## AgInTi2Te6 (P-31m), (0001) surface
ML-BEEF-vdW, on RPBE's structures results
E_ads of CO (BEEF-vdW): -0.47 eV

## a-Fe0.82B0.11Sc0.07
ML-r2SCAN meta-GGA results
remark: a learned potential made the glass; the modulus is about 15% above a fully relaxed glass's
tensile modulus: 137 GPa

## amorphous Zn64Sb17Mg11Ga8 oxide
ML-r2SCAN meta-GGA results
remark: a learned potential made the glass
static relative permittivity: 13.1

## barium bromide (100) (Pnma) on top of molybdenum disulfide (0001) (P63/mmc)
ML-r2SCAN+rVV10 results
remark: this method failed a lab check
ideal work of separation: 0.17 J m⁻²

## non-crystalline Ti0.36Sc0.34Ta0.3O1.98
ML-r2SCAN meta-GGA results
remark: a learned potential made the glass
static relative permittivity: 23.2

## Cr12NiSn2Se5S6 (P21)
ML-r2SCAN meta-GGA results
plasma energy ħω_p: 0.83 eV

## film of cadmium chloride (0001) (R-3m) on antimony telluride (0001) (R-3m)
ML-r2SCAN+rVV10 with HSE06 band edges results
valence-band edge of CdCl2 above that of Sb2Te3: -4.05 eV

## film of KSmS2(10-14) (R-3m) on barium titanate (210) (P4mm), fit 3
ML-r2SCAN+rVV10 with HSE06 band edges results
remark: 4f levels left out
valence-band edge of KSmS2 above that of BaTiO3: 0.95 eV

## RbK2YCl4 (P2/m)
ML-r2SCAN+rVV10 results
estimated energy gap: 0.00 eV

## RaRu2O6 (P-31m)
ML-HSE06 hybrid DFT results
high-frequency dielectric constant ε∞: 5.91

## Li2RhAs (F-43m)
ML-r2SCAN meta-GGA results
intrinsic resistivity at 300 K: 35.6 μΩ-cm

## SrAl (Cmcm), (110) surface
ML-r2SCAN meta-GGA results
workfunction: 2.27 eV

## HfMo2/O-terminated diamond(001) contact
ML-r2SCAN meta-GGA results
interface energy E_int: -4.19 J m⁻²

## VIr3(111) (Pm-3m) on top of tungsten ditelluride (001) (Pmn21)
ML-r2SCAN+rVV10 results
remark: this method failed a lab check
ideal work of separation: 1.42 J m⁻²

## Cd2Pd3O8 (R-3m)
ML-r2SCAN+D4 results
remark: without LO-TO splitting
highest-frequency Γ mode without LO–TO splitting: 636 cm-1

## KMnScF6 (P-31c), (0001) surface
ML-r2SCAN+U results
surface energy per unit area: 0.28 J m⁻²